Output of a DFT surrogate (not first-principles results):

RhZn5 [Immm], neutral Zn vacancy, Zn-rich | ML-r²SCAN | ΔE<sub>f</sub>: 0.6 eV
GaHo<sub>3</sub>O<sub>6</sub> [Cmc2<sub>1</sub>, no. 36] | ML-r2SCANh | ε(0): 13
Na6MnS4 [P63mc] | ML-r²SCAN | conduction-band effective mass: 0.4 m0
ZrSe [P6<sub>3</sub>/mmc, no. 194], (0001) surface | ML-GGA-PBEsol | E<sub>vac</sub> − E<sub>F</sub>: 4.7 eV
CoTiGe<sub>2</sub> [Pbam, no. 55] | ML-r²SCAN | resistivity ρ at 300 K: 80 μΩ cm
amorphous Mo62Ni38 oxide | ML-r2SCAN with HSE06's shift (remark: a learned potential made the glass; this method failed a lab check) | predicted Tauc optical gap: 3.9 eV
glassy (K<sub>2</sub>O)<sub>0.471</sub>(SiO<sub>2</sub>)<sub>0.309</sub>(TiO<sub>2</sub>)<sub>0.221</sub> | ML-r2SCAN+rVV10 (remark: a learned potential made the glass) | elastic modulus: 34 GPa
Te<sub>16</sub>H<sub>18</sub>FeS<sub>2</sub> [P-1, no. 2] | ML-r2SCAN+rVV10 | formation energy from the elements: 0.0 eV per atom